Machine-learning estimates, not calculations

Compound; Method; Remark; Work of separation [J m⁻²]
Pt(001)–NbC(110) interface; ML-predicted r²SCAN+rVV10; this method has passed no lab check, and failed one on pairs that react; 4.69
Ir3Ge7(100)/V8N(100) stack; ML-predicted r²SCAN+rVV10; -; 3.95
α-W(111)/TaNi2(110) stack; ML-predicted r²SCAN+rVV10; -; 5.4
Pnma Cr3C2(001) on I-42d CdSnAs2(100); ML-predicted r²SCAN+rVV10; this method failed a lab check: work of separation; 2.3